monoclinic Ti2Se3Ca6 (space group C2/m, No. 12) by ML-r2SCAN meta-GGA → plasma frequency 1.4 eV
orthorhombic Mg8Sc15Fe3Pd4 (space group Cmmm, No. 65) by ML-r2SCAN meta-GGA → plasma frequency 2.0 eV
tetragonal LaYZn12Ni8 (space group I-42m, No. 121) by ML-r2SCAN meta-GGA → plasma frequency 3.2 eV
YNi11Ge (space group Amm2) by ML-r2SCAN meta-GGA → plasma frequency 3.2 eV
Mg3Cu4Ge2 (space group Cmmm) by ML-r2SCAN meta-GGA → plasma frequency 5.8 eV
tetragonal Ce2Ir4GeP3 (space group P-4m2, No. 115) by ML-r2SCAN meta-GGA → plasma frequency 2.4 eV
tetragonal Ta4Au2C3 (space group P4/mmm, No. 123) by ML-r2SCAN meta-GGA → plasma frequency 4.5 eV
rhombohedral La12In9Fe2Co8Ag3 (space group R3m, No. 160) by ML-r2SCAN meta-GGA → plasma frequency 1.5 eV
rhombohedral Tm2Ru3Al (space group R-3m, No. 166) by ML-r2SCAN meta-GGA → plasma frequency 3.9 eV
tetragonal TiVFeRu (space group P4mm, No. 99) by ML-r2SCAN meta-GGA → plasma frequency 4.0 eV
tetragonal Ba2Ca3Sn4Ge6Pd35 (space group I4/mmm, No. 139) by ML-r2SCAN meta-GGA → plasma frequency 2.9 eV
cubic La4RhTe3 (space group Pm-3m, No. 221) by ML-r2SCAN+rVV10 → plasma frequency 2.8 eV